Learned estimates of DFT results for real and hypothetical materials.

At the ML-r²SCAN+rVV10 level, amorphous In$_2$O$_3$/Ga$_2$O$_3$-doped WO$_3$ (8.2 mol% In$_2$O$_3$ and 1.1 mol% Ga$_2$O$_3$) (remark: a learned potential made the glass) shows a mass density ρ$_m$ of 5.54 g/cm³.

According to ML-r²SCAN+rVV10, GdSb(100) on top of LaCuOS(001), coincidence cell 3 (remark: this method failed a lab check) has a W$_{sep}$ of 1.35 J m-2.

According to ML-r2SCAN, V$_7$In$_{16}$P$_{32}$PdPb$_8$ (511) (Cc, No. 9) has an E$_{surf}$ of 0.66 J m-2.

According to an ML model of a dielectric-dependent hybrid+SOC, the junction between Ba$_{0.5}$Sr$_{0.5}$Zr$_{0.25}$Hf$_{0.75}$O$_3$ and La$_x$Y$_{1-x}$LuO$_3$ (x = 0.5) grown on Y$_{0.5}$Bi$_{0.5}$LuO$_3$(001) (remark: this method failed a lab check) has a valence band lineup (Ba$_{0.5}$Sr$_{0.5}$Zr$_{0.25}$Hf$_{0.75}$O$_3$ measured from La$_{0.5}$Y$_{0.5}$LuO$_3$) of -0.86 eV.

At the ML-r²SCAN+rVV10 level, Sb$_2$S$_3$(101) on top of ZnTe(110) (remark: this method failed a lab check) shows a W$_{sep}$ of 0.23 J m-2.

At the ML-r2SCAN level, Sr$_2$CaBiB$_9$H$_6$N$_{10}$ (P$\bar{1}$, No. 2) shows a direction-averaged phonon thermal conductivity of the isotopically pure crystal at room temperature from the Boltzmann transport equation with r2SCAN of 4.1 W/(m K).

At the ML-r²SCAN with HSE06 band edges level, Au on La's site in Ba2LaAg5S6 (C2/m) (in the growth that favours it most) (remark: further charges may be stable) shows a defect formation energy at mid-gap of 0.83 eV.

At the ML-r²SCAN+rVV10 level, Na4Al4Zn4S9O3 (Pc) shows a bulk modulus B of 57 GPa.